| Compound | Symmetry | System | Functional | Remark | Result |
|---|---|---|---|---|---|
| Ge<sub>4</sub>S<sub>3</sub>Se | P-1 | Cr-on-Ge substitution (Cr<sub>Ge</sub>), at the chemical potential limit most favorable to the defect | ML-r2SCAN+rVV10 with HSE06 band edges | further charges may be stable | formation energy with Fermi level in mid gap 1.2 eV |
| AlBi2NO7 | P-1 | interstitial H, in the growth that favours it most | ML-r2SCAN with HSE06 band edges | further charges may be stable | formation energy with Fermi level in mid gap 0.6 eV |
| GeS (germanium monosulfide) | Pnma | As-on-S substitution (As<sub>S</sub>), at the chemical potential limit most favorable to the defect | ML-r2SCAN+rVV10 with HSE06 band edges | further charges may be stable | formation energy with Fermi level in mid gap 0.5 eV |
| potassium silver antimonide (K<sub>2</sub>AgSb) | Cmcm | Si-on-Sb substitution (Si<sub>Sb</sub>), at the chemical potential limit most favorable to the defect | ML-r2SCAN+rVV10 with HSE06 band edges | further charges may be stable | formation energy with Fermi level in mid gap 1.2 eV |
| barium vanadium fluoride (BaV<sub>2</sub>F<sub>12</sub>) | P-1 | interstitial F (F<sub>i</sub>), at the chemical potential limit most favorable to the defect | ML-r2SCAN+rVV10 with HSE06 band edges | further charges may be stable | formation energy with Fermi level in mid gap 1.9 eV |
| Li4GeO4 | P-1 | Ge on Li's site, in the growth that favours it most | ML-r2SCAN with HSE06 band edges | further charges may be stable | formation energy with Fermi level in mid gap 2.2 eV |
| Zr3Sc4Ga12N20 | P212121 | interstitial Sc, in the growth that favours it most | ML-r2SCAN with HSE06 band edges | further charges may be stable | formation energy with Fermi level in mid gap 3.2 eV |
| potassium copper selenide (KCu<sub>3</sub>Se<sub>2</sub>) | C2/m | interstitial Cu (Cu<sub>i</sub>) | an ML model of the study of a defect (r2SCAN+rVV10, against HSE06's band edges) | further charges may be stable | defect's formation energy in mid-gap, under the growth that favours it 1.2 eV |
| ZnSnO<sub>3</sub> (zinc metastannate) | R-3 | In-on-Sn substitution (In<sub>Sn</sub>), at the chemical potential limit most favorable to the defect | ML-r2SCAN with HSE06 band edges | further charges may be stable | formation energy with Fermi level in mid gap 1.5 eV |
| Se<sub>3</sub>TeZn<sub>4</sub> | R3m | Ni at an interstitial site (Ni<sub>i</sub>) | an ML model of the study of a defect (r2SCAN, against HSE06's band edges) | further charges may be stable | defect's formation energy in mid-gap, under the growth that favours it 1.7 eV |
| KSbTe<sub>3</sub>Zn | P2<sub>1</sub>/m | Cl-on-Te substitution (Cl<sub>Te</sub>), at the chemical potential limit most favorable to the defect | ML-r2SCAN with HSE06 band edges | further charges may be stable | formation energy with Fermi level in mid gap 0.8 eV |
| FeIn2Te4 | Pmn21 | Fe vacancy, in the growth that favours it most | ML-r2SCAN with HSE06 band edges | further charges may be stable | formation energy with Fermi level in mid gap 0.5 eV |
| lithium copper aluminum sulfide (LiCuAl<sub>2</sub>S<sub>4</sub>) | Pmn2<sub>1</sub> | H at an interstitial site (H<sub>i</sub>), at the chemical potential limit most favorable to the defect | ML-r2SCAN+rVV10 with HSE06 band edges | further charges may be stable | formation energy with Fermi level in mid gap 1.8 eV |
| ZnV<sub>2</sub>O<sub>6</sub> (zinc metavanadate) | C2/m | Ni-on-Zn substitution (Ni<sub>Zn</sub>), at the chemical potential limit most favorable to the defect | ML-r2SCAN with HSE06 band edges | further charges may be stable | formation energy with Fermi level in mid gap 0.1 eV |
| BeCN<sub>2</sub> | I-4m2 | Ag at an interstitial site (Ag<sub>i</sub>) | an ML model of the study of a defect (r2SCAN, against HSE06's band edges) | further charges may be stable | defect's formation energy in mid-gap, under the growth that favours it 4.2 eV |
| HfO2 | Pnma | Ta on Hf's site, in the growth that favours it most | ML-r2SCAN with HSE06 band edges | further charges may be stable | formation energy with Fermi level in mid gap -0.2 eV |
| BaZn(BO3)F | P-6 | S on F's site, in the growth that favours it most | ML-r2SCAN with HSE06 band edges | further charges may be stable | formation energy with Fermi level in mid gap 1.7 eV |
| magnesium cadmium sulfide (MgCd<sub>2</sub>S<sub>3</sub>) | Cc | F-on-S substitution (F<sub>S</sub>) | an ML model of the study of a defect (r2SCAN, against HSE06's band edges) | further charges may be stable | defect's formation energy in mid-gap, under the growth that favours it 0.9 eV |
| yttrium gallium oxide (Y<sub>4</sub>Ga<sub>2</sub>O<sub>9</sub>) | P2<sub>1</sub>/c | Ge-on-Ga substitution (Ge<sub>Ga</sub>), at the chemical potential limit most favorable to the defect | ML-r2SCAN with HSE06 band edges | further charges may be stable | formation energy with Fermi level in mid gap -0.4 eV |
| indium tantalum oxide (InTa<sub>7</sub>O<sub>19</sub>) | P-6c2 | Ru at an interstitial site (Ru<sub>i</sub>) | an ML model of the study of a defect (r2SCAN, against HSE06's band edges) | further charges may be stable | defect's formation energy in mid-gap, under the growth that favours it -1.1 eV |
| Br<sub>2</sub>F<sub>3</sub>I<sub>3</sub>Mg<sub>2</sub>Zn<sub>2</sub> | Pccm | F-on-I antisite (F<sub>I</sub>), at the chemical potential limit most favorable to the defect | ML-r2SCAN+rVV10 with HSE06 band edges | further charges may be stable | formation energy with Fermi level in mid gap 1.3 eV |
| baryte (barium sulfate) | - | K-on-Ba substitution (K<sub>Ba</sub>), at the chemical potential limit most favorable to the defect | ML-r2SCAN with HSE06 band edges | further charges may be stable | formation energy with Fermi level in mid gap -1.5 eV |
| dysprosium calcium sulfide (Dy<sub>2</sub>CaS<sub>4</sub>) | Pnma | S-site vacancy (V<sub>S</sub>), at the chemical potential limit most favorable to the defect | ML-r2SCAN with HSE06 band edges | further charges may be stable | formation energy with Fermi level in mid gap 0.0 eV |
| Si (silicon) | Fd-3m | F at an interstitial site (F<sub>i</sub>), at the chemical potential limit most favorable to the defect | ML-r2SCAN with HSE06 band edges | further charges may be stable | formation energy with Fermi level in mid gap 2.2 eV |